CdRuF6 (R-3) | ML-r²SCAN shifted to the HSE06 gap | optical birefringence at 589 nm: 0.05
Li3AlMo2O6(AsO4)2 (P-1) | ML-r²SCAN shifted to the HSE06 gap | optical birefringence at 589 nm: 0.15
NaNH2 (I-4) | ML-r²SCAN shifted to the HSE06 gap | optical birefringence at 589 nm: 0.021
GeCdIrO6 (P312) | ML-r²SCAN+U shifted to the HSE06 gap | optical birefringence at 589 nm: 1.1
C4H7Ta5O (I-4) | ML-r²SCAN+rVV10 shifted to the HSE06 gap | optical birefringence at 589 nm: 0.17
Se14H12S5 (P-1) | ML-r²SCAN+rVV10 shifted to the HSE06 gap | optical birefringence at 589 nm: 0.6
CsCdAuSe2 (I41md) | ML-r²SCAN+rVV10 shifted to the HSE06 gap | optical birefringence at 589 nm: 0.13
Na3ScO3 (P21/c) | ML-r²SCAN shifted to the HSE06 gap | optical birefringence at 589 nm: 0.03
Bi3AsO6 (P21/m) | ML-r²SCAN+rVV10 shifted to the HSE06 gap | optical birefringence at 589 nm: 0.12
Sr5Ca5Ho16Mn8O42 (P-1) | ML-r²SCAN+U shifted to the HSE06 gap | optical birefringence at 589 nm: 0.03
Tl2CdGeTe4 (I-42m) | ML-r²SCAN+rVV10 shifted to the HSE06 gap | optical birefringence at 589 nm: 0.4
InAsSe3 (P3m1) | ML-r²SCAN+rVV10 shifted to the HSE06 gap | optical birefringence at 589 nm: 0.7
Gd2PoTe2 (P-3m1) | ML-r²SCAN+rVV10 shifted to the HSE06 gap | optical birefringence at 589 nm: 0.3
BaTa2O3(PO4)2 (R-3m) | ML-r²SCAN shifted to the HSE06 gap | optical birefringence at 589 nm: 0.03
C4H12F6N10Sn (P-1) | ML-r²SCAN+rVV10 shifted to the HSE06 gap | optical birefringence at 589 nm: 0.22
CsFeTe2 (Immm) | ML-r²SCAN+rVV10 shifted to the HSE06 gap | optical birefringence at 589 nm: 0.9
AgInTeS (Cc) | ML-r²SCAN+rVV10 shifted to the HSE06 gap | optical birefringence at 589 nm: 0.13
La6HfMgBi4O18 (P-1) | ML-r²SCAN shifted to the HSE06 gap | optical birefringence at 589 nm: 0.06
RbTlCoS3 (P-1) | ML-r²SCAN+U shifted to the HSE06 gap | optical birefringence at 589 nm: 0.9
Mg2CdBr6 (P-31m) | ML-r²SCAN+rVV10 shifted to the HSE06 gap | optical birefringence at 589 nm: 0.03
K3PdH5 (P4/mbm) | ML-r²SCAN shifted to the HSE06 gap | optical birefringence at 589 nm: 0.03
SrSn2N2 (R-3m) | ML-r²SCAN+rVV10 shifted to the HSE06 gap | optical birefringence at 589 nm: 0.5
Ca2BiVO6 (Cmc21) | ML-r²SCAN+U shifted to the HSE06 gap | optical birefringence at 589 nm: 0.12
V2Te2O7 (P-1) | ML-r²SCAN shifted to the HSE06 gap | optical birefringence at 589 nm: 0.3